Values estimated by a neural network for materials that may not exist (not first-principles results).

amorphous Sb7S88Ga5 was studied in ML-r²SCAN+rVV10 (remark: a learned potential made the glass), where its Young's modulus E equals 12.8 GPa. CuAu(101) on TiSi-ended Ti5Si3(10−11) (Mn5Si3 structure) was studied in ML-r²SCAN+rVV10 (remark: this method failed a lab check), where its work of interfacial separation per unit area equals 2.99 J/m². Al2FeGe [Cmc2_1, No. 36] was studied in ML-r2SCAN, where its formation enthalpy equals -0.05 eV atom⁻¹. amorphous Si0.77La0.15Sr0.08O1.12N0.48 was studied in ML-HSE06 (remark: a learned potential made the glass), where its predicted bandgap with tail states equals 4.48 eV. Within an ML model of a learned potential, amorphous Sb15Pt11Ge6Se68 is found to have a mass density (ρ) of 4.73 g cm⁻³. Within ML-HSE06, ordered CsBa0.6Sr0.4Sb [C2, No. 5] is found to have a predicted band gap of 1.50 eV. Within ML-r²SCAN+rVV10, amorphous Al2O3–TiO2–HfO2 (24.2 mol% Al2O3, 38.5 mol% TiO2, 37.3 mol% HfO2) (remark: a learned potential made the glass) is found to have a per-atom formation energy of -3.41 eV atom⁻¹. Within ML-r2SCAN, Ca2Sr5 [C2/m, No. 12] is found to have an ωp of 2.32 eV. Mn2RhCu4 [Cmmm] was studied in ML-r2SCAN, where its bulk modulus equals 143 GPa. AsGa3Se3 [R3m, No. 160] was studied in ML-r²SCANh, where its predicted band gap equals 1.62 eV. amorphous GeO2–Bi2O3–TeO2–BaO (68.5 mol% GeO2, 8.7 mol% Bi2O3, 16.3 mol% TeO2, 6.5 mol% BaO) was studied in ML-r2SCAN (remark: a learned potential made the glass), where its dielectric constant κ (static) equals 11.2. Within ML-r²SCAN, quasi-harmonic to first order, Fe3VN4 [P-43m] is found to have an αV/3 at 300 K (r2SCAN) of 3.5 ppm/K. Within ML-r²SCAN+rVV10, monolayer HfS2 supported on Mg(10-10) is found to have an energy per unit area to separate the interface into unrelaxed slabs of 0.83 J/m². Al5Ba2SnSr3 [P-6m2, No. 187] was studied in ML-r2SCAN, where its elastic shear modulus equals 23.3 GPa. Within ML-r2SCAN, RhV2 [I4/mmm, No. 139] is found to have a resistivity ρ at 300 K of 23.2 μΩ-cm. Within ML-r2SCAN, NbNi3S4 [P-43m, No. 215] is found to have a me* of 3.3 m₀. Within ML-r2SCAN, amorphous Si0.59Sr0.41O1.04N0.37 (remark: a learned potential made the glass) is found to have a ΔE_form of -2.60 eV atom⁻¹. The (010) surface of La3CuSe2 [Immm] was studied in ML-r2SCAN, where its electron work function equals 2.64 eV. the AlBiSe4Zn(101) surface [P4/nnc, No. 126] was studied in ML-r²SCAN+rVV10, where its E_surf equals 0.39 J/m². C10H22Cl2NaN2O8S2 [P-1, No. 2] was studied in ML-r²SCAN+rVV10, where its me* equals 9.3 m₀. Within ML-r²SCAN+rVV10, a neutral vacant Se site in ordered Cd0.2Mg0.8Te0.8Se0.2 [Imm2, No. 44] (Se-rich) is found to have a formation energy E_f of 3.84 eV. Within ML-HSE06, F5NOSr2 [P-1, No. 2] is found to have a predicted band gap of 4.71 eV. Ca4NbPt2W4 [C2, No. 5] was studied in ML-r²SCAN+rVV10, where its bulk modulus equals 97 GPa. Within ML-HSE06 with spin–orbit coupling, the Si0.4375Ge0.5625–Sn heterointerface, (001) orientation, at the in-plane lattice constant of InP (remark: this method failed a lab check) is found to have a conduction-band edge of Sn above that of Si0.4375Ge0.5625 of 0.47 eV.